Predictions of a model fitted to DFT for materials that may not exist.

When Ba2InVO6 (P-3m1) is calculated with ML-r2SCAN, the E(lowest non-FM order) − E(FM) is -3 meV per magnetic atom.
We ran ML-r2SCAN on antiperovskite GaNi3N and found that its E(lowest non-FM order) − E(FM) is 1 meV per magnetic atom.
When ZnFe47Si23B (#6) is calculated with ML-r2SCAN, the E(lowest non-FM order) − E(FM) is 12 meV per magnetic atom.
We ran ML-r2SCAN+rVV10 on Ba6InCu6GeSb9 (Cm) and found that its E(lowest non-FM order) − E(FM) is -3 meV per magnetic atom.